Approximate values from a learned model for possibly hypothetical materials.

[ML-r2SCAN+rVV10] B-type pentoxide-structured Ta2O5(111)/AgMg(110) interface (remark: this method failed a lab check): work of separation = 1.1 J m⁻²
[ML-r2SCAN+rVV10] Ta-terminated TaN(10−12) (tungsten carbide type)/NiAl(110) interface (remark: this method failed a lab check): work of separation = 3.5 J m⁻²
[ML-r2SCAN+rVV10] thortveitite-structured Y2Si2O7(110)/Ga(010) interface (remark: this method failed a lab check): work of separation = 0.7 J m⁻²
[ML-r2SCAN+rVV10] V-terminated A15-structured V3Si(001)/Sb(0001) interface (remark: this method failed a lab check): work of separation = 2.0 J m⁻²
[ML-r2SCAN+rVV10] rhenium trioxide-structured ReO3(110)/Sb(0001) interface (remark: this method failed a lab check): work of separation = 0.4 J m⁻²
[ML-r2SCAN+rVV10] calcite-structured MgCO3(10−14)/TiAl(101) interface (remark: this method failed a lab check): work of separation = 0.6 J m⁻²
[ML-r2SCAN+rVV10] litharge-structured SnO(001)/Ir(001) interface (remark: this method failed a lab check): work of separation = 2.7 J m⁻²
[ML-r2SCAN+rVV10] Pt(001) on NbB(111) (CrB structure) (remark: this method failed a lab check): work of separation = 5.1 J m⁻²
[ML-r2SCAN+rVV10] Ga(010) on CaZrO3(001) (orthorhombic perovskite structure) (remark: this method failed a lab check): work of separation = 1.1 J m⁻²
[ML-r2SCAN+rVV10] Ag(001) on ScPO4(100) (zircon structure) (remark: this method failed a lab check): work of separation = 0.6 J m⁻²
[ML-r2SCAN+rVV10] RuAl(110) on SiC(11−20) (4H structure) (remark: this method failed a lab check): work of separation = 3.3 J m⁻²
[ML-r2SCAN+rVV10] Ti-terminated 211 MAX-structured Ti2AlN(0001)/AgMg(110) interface (remark: this method failed a lab check): work of separation = 3.2 J m⁻²
[ML-r2SCAN+rVV10] TiAl-terminated antiperovskite-structured Ti3AlC(001)/Bi(0001) interface (remark: this method failed a lab check): work of separation = 1.3 J m⁻²
[ML-r2SCAN+rVV10] rock salt-structured ZrC(110)/CuZn(110) interface (remark: this method failed a lab check): work of separation = 3.3 J m⁻²
[ML-r2SCAN+rVV10] Ag(111) on NaCl(001) (rock salt structure) (remark: this method failed a lab check): work of separation = 0.4 J m⁻²
[ML-r2SCAN+rVV10] rhombohedral trifluoride-structured AlF3(11−20)/Au(001) interface (remark: this method failed a lab check): work of separation = 0.3 J m⁻²
[ML-r2SCAN+rVV10] C-terminated ζ-Fe2N-structured W2C(110)/Ir(111) interface (remark: this method failed a lab check): work of separation = 4.0 J m⁻²
[ML-r2SCAN+rVV10] Ag(111) on LiYF4(101) (scheelite structure) (remark: this method failed a lab check): work of separation = 0.4 J m⁻²
[ML-r2SCAN+rVV10] FeB-structured TiSi(110)/CuAu(101) interface (remark: this method failed a lab check): work of separation = 2.5 J m⁻²
[ML-r2SCAN+rVV10] Ca-terminated orthorhombic perovskite-structured CaSnO3(010)/Ag(111) interface (remark: this method failed a lab check): work of separation = 0.7 J m⁻²
[ML-r2SCAN+rVV10] Zn(0001) on B-ended TiB2(0001) (aluminium diboride structure) (remark: this method failed a lab check): work of separation = 2.4 J m⁻²
[ML-r2SCAN+rVV10] lithiophosphate-structured Li3PO4(110)/Pd(111) interface (remark: this method failed a lab check): work of separation = 0.7 J m⁻²
[ML-r2SCAN+rVV10] Pb(001) on MgCO3(10−14) (calcite structure) (remark: this method failed a lab check): work of separation = 0.3 J m⁻²
[ML-r2SCAN+rVV10] AgMg(110) on TiN(001) (rock salt structure) (remark: this method failed a lab check): work of separation = 1.3 J m⁻²
[ML-r2SCAN+rVV10] molybdenum disilicide-structured WSi2(101)/Al3Sc(111) interface (remark: this method failed a lab check): work of separation = 2.7 J m⁻²
[ML-r2SCAN+rVV10] FeB-structured TiSi(110)/Re(0001) interface (remark: this method failed a lab check): work of separation = 4.0 J m⁻²
[ML-r2SCAN+rVV10] wurtzite-structured GaN(11−20)/AgMg(110) interface (remark: this method failed a lab check): work of separation = 1.6 J m⁻²
[ML-r2SCAN+rVV10] delafossite-structured PtCoO2(01−12)/Ce(001) interface (remark: this method failed a lab check): work of separation = 4.1 J m⁻²
[ML-r2SCAN+rVV10] scheelite-structured CaWO4(112)/Cu3Au(111) interface (remark: this method failed a lab check): work of separation = 0.6 J m⁻²
[ML-r2SCAN+rVV10] zircon-structured ScPO4(100)/Sn(100) interface (remark: this method failed a lab check): work of separation = 0.4 J m⁻²
[ML-r2SCAN+rVV10] Si-terminated 312 MAX-structured Ti3SiC2(0001)/CoAl(110) interface (remark: this method failed a lab check): work of separation = 3.7 J m⁻²
[ML-r2SCAN+rVV10] Ga-terminated 211 MAX-structured Ti2GaC(0001)/CuPd(110) interface (remark: this method failed a lab check): work of separation = 3.6 J m⁻²